These calculated values have been blurred a little, so none is exact.

The predicted E_b for neutral defects (positive means attraction) for a Si–Al defect pair (SiN–AlSi) in β-Si3N4, using approximate HSE06, is 2.90 eV.
For the E_b for neutral defects (positive means attraction) for a Si–S defect pair (SiIn–SP) in zinc-blende InP, the approximate HSE06 value is about -0.9 eV.
The entry for a P–In defect pair (PSi–InSi) in diamond cubic Si records the approximate HSE06 E_b for neutral defects (positive means attraction) as 2.0 eV.
In the approximate HSE06 description of Al on Si's site next to interstitial F in 4H-SiC (P63mc), the E_b for neutral defects (positive means attraction) is about 2.86 eV.
The short answer is that the approximate HSE06 E_b for neutral defects (positive means attraction) for Be on Ga's site next to interstitial Li in β-Ga2O3 (C2/m) is about 4.05 eV.
In approximate HSE06, the E_b for neutral defects (positive means attraction) associated with a vacancy–C defect pair (VSi–CSi) in beta-Si3N4 (P6_3/m, No. 176) (remark: C_Si–v_Si can rearrange into a lower defect; v_Si can rearrange into a lower defect) is about 2.56 eV.
The entry for an Y–Si defect pair (YHf–SiHf) in hafnon (HfSiO4) records the approximate HSE06 E_b for neutral defects (positive means attraction) as 0.75 eV.
